# Surrogate-model predictions for materials that may not exist (not calculations)

formula; functional; remark; formation energy E_f [eV per atom]
amorphous Mg78H22 at 2.258 g/cm³; ML-r2SCAN+rVV10; a learned potential made the glass; 0.05
amorphous Si59Ca34P7 oxide; ML-r2SCAN+rVV10; a learned potential made the glass; -3.09
glassy Ga22S78; ML-r2SCAN+rVV10; a learned potential made the glass; -0.27
glassy 49.6In2O3–31.9GeO2–14.3P2O5–4.2B2O3 (mol%); ML-r2SCAN+rVV10; a learned potential made the glass; -1.97
glassy Sb32Ge31Te37; ML-r2SCAN+rVV10; a learned potential made the glass; 0.09
melt-quenched amorphous Fe59Co20Zr21; ML-r2SCAN meta-GGA; a learned potential made the glass; 0.02
amorphous Co75Zr17B8; ML-r2SCAN meta-GGA; a learned potential made the glass; -0.03
glassy 62.1TiO2–30.3Ta2O5–7.6Al2O3 (mol%); ML-r2SCAN+rVV10; a learned potential made the glass; -3.15
Si-B-Ba-Al-O-N glass (cation ratio Si:B:Ba:Al = 64:14:11:11, N/(N+O) = 0.46); ML-r2SCAN+rVV10; a learned potential made the glass; -2.07
glassy Sc38H62 (ρ = 1.997 g/cm³); ML-r2SCAN+rVV10; a learned potential made the glass; -0.81
glassy C94H6 (ρ = 2.340 g/cm³); ML-r2SCAN+rVV10; a learned potential made the glass; 0.55
glassy Hf0.57Lu0.39Si0.04O1.078N0.484; ML-r2SCAN+rVV10; a learned potential made the glass; -3.06
glassy 61.6ZrO2–16.3La2O3–14BaO–8.1GeO2 (mol%); ML-r2SCAN+rVV10; a learned potential made the glass; -3.54
glassy 40.8Ga2O3–35.2SiO2–23.9SnO2 (mol%); ML-r2SCAN+rVV10; a learned potential made the glass; -2.18
amorphous Si63H37 at 1.923 g/cm³; ML-r2SCAN+rVV10; a learned potential made the glass; 0.20
glassy 58.5ZnO–22Ga2O3–19.5SnO2 (mol%); ML-r2SCAN+rVV10; a learned potential made the glass; -1.77